Estimates, from a fitted model

For each compound: ML-estimated volume modulus [GPa]; ML-estimated Debye θ [kelvins]; ML-estimated thermal conductivity [W/mK]; ML-estimated mean atomic volume [Å³]
Y0.97Tb0.03Te is 65, 200, 12.9, 28.5
DyCuZn is 76, 250, 19.8, 19.01
Ba4Mn3S10 is 44.8, 240, 1.10, 24.8
HoPt4 (P4/mbm) is 201, 250, 21.1, 17.13
Ga2S5 is 25.9, 270, 2.31, 22.1
BaCa2Cu2Bi2O8 (I4/mmm) is 72, 330, 2.14, 14.38
Ba0.9Tl0.1 is 11.2, 110, 1.78, 57.4
Cu1.4Ag0.6B2S7 is 34.3, 280, 2.12, 18.38
CeGe2Rh2 is 123, 300, 14.4, 17.93
Mg2Ag2S3 is 62, 260, 0.88, 19.66
Ba0.2Sr0.8FeO2.979 is 142, 490, 4.47, 11.95
cobaltic chloride is 23.1, 230, 1.89, 21.5
EuSbO4 is 152, 410, 6.2, 13.02
YCuONb is 137, 320, 15.2, 15.40
PbBiC2Au is 64, 170, 8.7, 20.3
NdTlTe2 is 30.8, 150, 0.96, 35.2